Estimates from a network trained on simulations (not simulated directly)

ML-r²SCAN gives KB21H18 in C2 a hole mass of 16.0 m_e.
ML-r²SCAN+rVV10 predicts that Mg<sub>2</sub>F<sub>3</sub>Cl in C2/m has a hole mass of 4.2 m_e.
ML-r²SCAN+U predicts that Li<sub>2</sub>GaMoO<sub>5</sub> in Cc has a hole mass of 6.8 m_e.
ML-r²SCAN+rVV10 gives MgHg<sub>3</sub>Te<sub>3</sub>SeS<sub>12</sub> in R3c a hole mass of 1.72 m_e.
ML-r²SCAN+U predicts that CdSbO<sub>4</sub> in Imma has a hole mass of 4.1 m_e.
ML-r²SCAN predicts that Tl3InSn3O12 in P-1 has a hole mass of 4.3 m_e.
ML-r²SCAN+rVV10 gives Se<sub>14</sub>H<sub>11</sub>BrAuNO in Iba2 a hole mass of 3.6 m_e.
ML-r²SCAN+rVV10 predicts that CsLaCdS<sub>3</sub> in P4/nmm has a hole mass of 1.63 m_e.
ML-r²SCAN predicts that scandium oxide hydroxide in I4/m has a hole mass of 2.47 m_e.
ML-r²SCAN gives CsGd(NH<sub>2</sub>)<sub>4</sub> in C2/c a hole mass of 6.9 m_e.
ML-r²SCAN+rVV10 gives Tl<sub>2</sub>PdAs<sub>2</sub>Se<sub>5</sub> in C2/c a hole mass of 0.80 m_e.
ML-r²SCAN gives La<sub>2</sub>TiBe<sub>11</sub>N<sub>10</sub> in P6<sub>3</sub> a hole mass of 2.28 m_e.
ML-r²SCAN+rVV10 predicts that K<sub>2</sub>GeOS<sub>2</sub> in C2/m has a hole mass of 2.85 m_e.
ML-r²SCAN+rVV10, averaged at 300 K gives KNa<sub>2</sub>LiSi<sub>4</sub>O<sub>10</sub> in Fdd2 a mean hole mass of 12.9 mₑ.
ML-r²SCAN+U gives neodymium oxide chloride in P4/mmm a hole mass of 1.90 m_e.
an ML model of a calculation of effective masses (r²SCAN on HSE06's structure, without spin-orbit coupling) predicts that Ba<sub>3</sub>LaCuAs<sub>4</sub> in P2<sub>1</sub>/m has a mean hole mass of 0.63 mₑ.
ML-r²SCAN gives Li3WO3F3 in R3 a hole mass of 7.9 m_e.
ML-r²SCAN+rVV10 predicts that K2Mn3Te4 in Ibam has a hole mass of 1.92 m_e.
ML-r²SCAN predicts that Sr<sub>5</sub>(BO<sub>3</sub>)<sub>3</sub>Br in C222<sub>1</sub> has a hole mass of 3.5 m_e.
ML-r²SCAN+rVV10 predicts that RbKSn<sub>2</sub>O<sub>3</sub> in R-3m has a hole mass of 0.321 m_e.
ML-r²SCAN+U+rVV10 gives Zr3Mn2FeBr18 in P43 a hole mass of 19.2 m_e.
ML-r²SCAN+rVV10 predicts that La2US5 in Pnma has a hole mass of 3.17 m_e.
ML-r²SCAN+U gives NaNiAs<sub>3</sub>O<sub>9</sub> in R3 a hole mass of 13.5 m_e.
ML-HSE06 with spin-orbit coupling where it matters, averaged at 300 K, over all directions predicts that In<sub>2</sub>TeO<sub>4</sub> in R3 has a mean hole mass in HSE06 of 1.48 mₑ.
ML-r²SCAN gives K3Mg2PbF9 in P-3m1 a hole mass of 3.6 m_e.
ML-r²SCAN+U predicts that Al<sub>4</sub>Ga<sub>3</sub>Fe<sub>3</sub>Cu<sub>2</sub>O<sub>12</sub> in P1 has a hole mass of 11.2 m_e.
ML-r²SCAN+U predicts that NiMoF<sub>6</sub> in R-3 has a hole mass of 15.1 m_e.
ML-r²SCAN+rVV10 predicts that CrVF5 in C2/c has a hole mass of 6.6 m_e.
ML-r²SCAN gives AgLuIn4S8 in R3m a hole mass of 1.66 m_e.
ML-r²SCAN+rVV10 predicts that Cs<sub>2</sub>GeP<sub>2</sub> in Ibam has a hole mass of 1.02 m_e.
ML-r²SCAN+U predicts that Lu<sub>2</sub>HfMgS<sub>6</sub> in Pmmm has a hole mass of 0.80 m_e.
ML-r²SCAN+rVV10 predicts that C<sub>12</sub>H<sub>5</sub>As<sub>5</sub>O<sub>2</sub>Se<sub>6</sub> in P-1 has a hole mass of 2.26 m_e.